Learned estimates of DFT results for known or invented materials.

In₂Mg₂Ca₃Se₇S [Pmn2₁, no. 31] | ML-r2SCAN+rVV10 and r2SCAN | electron-polaron mass m_pol: 0.349 m0
SrMgSi2P4 [I-4] | ML-r2SCAN meta-GGA | electron-polaron mass m_pol: 0.54 m0
BaGe(ClO4)2 [C2/m] | ML-r2SCAN meta-GGA | electron-polaron mass m_pol: 2.58 m0
PbAg₂S₂ [C2/c, no. 15] | ML-r2SCAN meta-GGA | electron-polaron mass m_pol: 0.46 m0
AgK₅As₂ [P6₃/mmc, no. 194] | ML-r2SCAN+rVV10 and r2SCAN | electron-polaron mass m_pol: 0.303 m0
Ag3SbS4 [Pmn21] | ML-r2SCAN meta-GGA | electron-polaron mass m_pol: 0.144 m0
MgCu₂GeTe₂S₂ [C2, no. 5] | ML-r2SCAN meta-GGA | electron-polaron mass m_pol: 0.162 m0
CuGaAl4O8 [F-43m] | ML-r2SCAN meta-GGA | electron-polaron mass m_pol: 0.55 m0
Ag₃YTe₃ [R3̄, no. 148] | ML-r2SCAN meta-GGA | electron-polaron mass m_pol: 0.241 m0
Cs₂PtI₆O₁₈ [R3̄, no. 148] | ML-r2SCAN meta-GGA | electron-polaron mass m_pol: 13.3 m0
BiCs₃S₅ [Cmc2₁, no. 36] | ML-r2SCAN+rVV10 and r2SCAN | electron-polaron mass m_pol: 2.02 m0
lanthana [P31c, no. 159] | ML-r2SCAN meta-GGA | electron-polaron mass m_pol: 2.70 m0
PtCs₂Se₃S₉ [P4̄, no. 81] | ML-r2SCAN+rVV10 and r2SCAN | electron-polaron mass m_pol: 1.49 m0
potassium arsenite [Cc, no. 9] | ML-r2SCAN meta-GGA | electron-polaron mass m_pol: 5.0 m0
MgCuP₃O₂N₅ [P2₁/c, no. 14] | ML-r2SCAN meta-GGA | electron-polaron mass m_pol: 4.8 m0
N₄H₈BLiO₄ [C2/c, no. 15] | ML-r2SCAN+rVV10 and r2SCAN | electron-polaron mass m_pol: 2.95 m0
Ca₄SbAsO [P2/m, no. 10] | ML-r2SCAN+rVV10 and r2SCAN | electron-polaron mass m_pol: 0.362 m0
Al₂Sr₂GeO₇ [P1̄, no. 2] | ML-r2SCAN meta-GGA | electron-polaron mass m_pol: 0.70 m0
Bi₂O₂ICl [P4/nmm, no. 129] | ML-r2SCAN+U+rVV10 and r2SCAN+U | electron-polaron mass m_pol: 0.47 m0
In₄N₂S₃ [Pnnm, no. 58] | ML-r2SCAN meta-GGA | electron-polaron mass m_pol: 0.170 m0
Al₂Ca₃Ge₃O₁₂ garnet | ML-r2SCAN meta-GGA | electron-polaron mass m_pol: 0.56 m0
SrAg2(SiO3)2 [P-3] | ML-r2SCAN+rVV10 and r2SCAN | electron-polaron mass m_pol: 0.86 m0
RhPO [Pca2₁, no. 29] | ML-r2SCAN meta-GGA | electron-polaron mass m_pol: 0.84 m0
Bi₂RaO₆ [P3̄1m, no. 162] | ML-r2SCAN+U | electron-polaron mass m_pol: 0.61 m0
AgDyTeS [R3̄m, no. 166] | ML-r2SCAN+rVV10 and r2SCAN | electron-polaron mass m_pol: 0.78 m0
GaZn₂O₂N [Cmc2₁, no. 36] | ML-r2SCAN meta-GGA | electron-polaron mass m_pol: 0.215 m0
LaGeSnAs₃ [P2₁/m, no. 11] | ML-r2SCAN+rVV10 and r2SCAN | electron-polaron mass m_pol: 0.400 m0
YNaRb₂Cl₆ [P2₁/c, no. 14] | ML-r2SCAN+rVV10 and r2SCAN | electron-polaron mass m_pol: 10.9 m0
Ta₈Gd₇Li₃O₃₂ [I4/mmm, no. 139] | ML-r2SCAN meta-GGA | electron-polaron mass m_pol: 2.83 m0
NbGaAl₂O₇ [Imma, no. 74] | ML-r2SCAN meta-GGA | electron-polaron mass m_pol: 2.96 m0
Rh₂HgCo₂CdO₈ [Fd3̄m, no. 227] | ML-r2SCAN meta-GGA | electron-polaron mass m_pol: 0.61 m0
Y3In2FeO9 [Cmmm] | ML-r2SCAN meta-GGA | electron-polaron mass m_pol: 6.8 m0